Surrogate-model predictions

β-Ga2O3, interstitial Na beside Fe on the Ga site
functional: estimated HSE06
remark: shallow levels aren't counted
+2/+1 charge-state transition energy above the VBM: 0.33 eV

4H-SiC, Cu_i-H_i pair
functional: ML-estimated HSE06
remark: shallow levels aren't counted
transition level above valence band (+2/0): 1.14 eV

α-Al2O3, P on Al's site next to P on Al's site
functional: ML-predicted HSE06
remark: shallow levels aren't counted
transition level for +4/+2 relative to the VBM: 3.5 eV

monoclinic HfO2, C occupying one Hf site with the Se_O substitutional defect as its nearest neighbour
functional: estimated HSE06
remark: shallow levels aren't counted
ε(+4/+2) − E_V: 1.66 eV

low quartz (SiO2), Hf on Si's site next to Na on Si's site
functional: ML-predicted HSE06
remark: shallow levels aren't counted
location of ε(+1/0) above the valence band edge: 1.58 eV

wurtzite BeO in P63mc, O monovacancy directly beside the C_O substitutional defect
functional: estimated HSE06
remark: shallow levels aren't counted
position of the +4/+3 level above the VBM: 1.33 eV

zinc-blende AlAs in F-43m, single Al vacancy immediately neighbouring substitutional N on the As site
functional: ML-HSE06
remark: shallow levels aren't counted
transition level above valence band (-2/-3): 1.43 eV

Hf0.5Zr0.5O2 in hafnia's polar orthorhombic form, with Hf and Zr in alternate (001) planes, Ge in place of one Hf atom next to a Mg_Hf substitution
functional: ML-estimated HSE06
remark: shallow levels aren't counted
transition level above valence band (-2/-4): 4.48 eV